1. Cs2SnTe2Se6O8 (space group Pnma), (2 1 0) surface plane: ML-r²SCAN+rVV10 surface energy γ 0.29 J m-2
2. NaHf3N4 (space group R-3m), (0001) surface plane: ML-r2SCAN surface energy γ 1.00 J m-2
3. ScZrRhCu (space group F-43m), (1 0 0) surface plane: ML-r2SCAN surface energy γ 1.82 J m-2
4. U8NbMo2Mn (space group Pmmm), (0 2 1) surface plane: ML-r²SCAN+rVV10 surface energy γ 2.61 J m-2
5. TiV2Ni3 (space group P6_3/mmc), (10-10) surface plane: ML-r2SCAN surface energy γ 2.44 J m-2
6. ZnNi2AgP4 (space group P4/nmm), (0 0 1) surface plane: ML-r²SCAN+rVV10 surface energy γ 0.87 J m-2
7. Nb3Si2 (space group P4/mbm), (111) surface: ML-PBEsol surface energy γ 2.43 J m-2
8. ScGa3Zn2 (space group P6_3/mmc), (21-30) surface plane: ML-r2SCAN surface energy γ 0.88 J m-2
9. K3Ir4Ge4 (space group I-43m), (4 1 1) surface plane: ML-r2SCAN surface energy γ 0.95 J m-2
10. Mg4TaRh5 (space group P4/mmm), (1 0 5) surface plane: ML-r2SCAN surface energy γ 1.81 J m-2
11. Be4GeTe5 (space group P6_3mc), (10-10) surface plane: ML-r2SCAN surface energy γ 0.34 J m-2
12. MgBe3O4 (space group Pmn2_1), (2 1 0) surface plane: ML-r2SCAN surface energy γ 1.28 J m-2
13. Sr2Si5N8 (space group Cc), (0 1 0) surface plane: ML-r2SCAN surface energy γ 2.04 J m-2
14. Rb22As14PAu23 (space group Cmce), (0 0 1) surface plane: ML-r²SCAN+rVV10 surface energy γ 0.40 J m-2
15. PrIrGe2 (space group Immm), (112) surface: ML-r2SCAN surface energy γ 1.20 J m-2
16. SrMn2GeSe4 (space group P3_221), (10-11) surface plane: ML-r²SCAN+rVV10 surface energy γ 0.54 J m-2
17. C2ON2 (space group P1), (0 1 1) surface plane: ML-r²SCAN+rVV10 surface energy γ 0.14 J m-2
18. Zr3Ca3O (space group Fd-3m), (1 0 0) surface plane: ML-r2SCAN surface energy γ 0.82 J m-2
19. Rh2Hf3Ir3Cu2Sn2Sb3 (space group R3m), (11-20) surface plane: ML-r2SCAN surface energy γ 1.59 J m-2
20. SrAu4Zn8 (space group I4/mmm), (1 1 0) surface plane: ML-r2SCAN surface energy γ 0.93 J m-2
21. sodium orthosilicate (space group Pnnm), (1 0 0) surface plane: ML-r2SCAN surface energy γ 0.65 J m-2
22. Pd3Si3Bi4 (space group P4/m), (1 0 2) surface plane: ML-r2SCAN surface energy γ 0.50 J m-2
23. CuSc2Ti8N8 (space group C2), (1 0 -2) surface plane: ML-r2SCAN surface energy γ 1.62 J m-2
24. BaP (space group C2/m), (100) surface: ML-r2SCAN surface energy γ 0.46 J m-2